Pt$_2$Zn$_3$ in P$\bar{3}$m1, #164; ML-r2SCAN meta-GGA; hyperbolic spectral bandwidth Δ(ħω) 0.000 eV
Co2Ni3C5 in I41/amd; ML-r2SCAN meta-GGA; hyperbolic spectral bandwidth Δ(ħω) 0.000 eV
CaPt$_2$Zn$_3$ in Pnma, #62; ML-r2SCAN meta-GGA; hyperbolic spectral bandwidth Δ(ħω) 0.000 eV
B$_2$CoPdSc in I$\bar{4}$m2, #119; ML-r2SCAN meta-GGA; hyperbolic spectral bandwidth Δ(ħω) 0.000 eV
Ba$_6$BiPb$_2$Se$_9$Sn in P3m1, #156; ML-r²SCAN+rVV10; hyperbolic spectral bandwidth Δ(ħω) 0.360 eV
Ti12Ir3As in P-3; ML-r2SCAN meta-GGA; hyperbolic spectral bandwidth Δ(ħω) 0.000 eV
Al$_2$Mg$_2$Y in I4/mmm, #139; ML-r2SCAN meta-GGA; hyperbolic spectral bandwidth Δ(ħω) 0.000 eV
Ga3Rh2Ge4 in C2/m; ML-r2SCAN meta-GGA; hyperbolic spectral bandwidth Δ(ħω) 0.000 eV
ScMoSi3 in I4mm; ML-r2SCAN meta-GGA; hyperbolic spectral bandwidth Δ(ħω) 0.000 eV
AgAu$_2$MgRh$_2$Y in R3, #146; ML-r2SCAN meta-GGA; hyperbolic spectral bandwidth Δ(ħω) 0.000 eV
CoIr2Al4 in R-3m; ML-r2SCAN meta-GGA; hyperbolic spectral bandwidth Δ(ħω) 0.000 eV
BaP$_2$Rh$_5$ in Immm, #71; ML-r2SCAN meta-GGA; hyperbolic spectral bandwidth Δ(ħω) 0.000 eV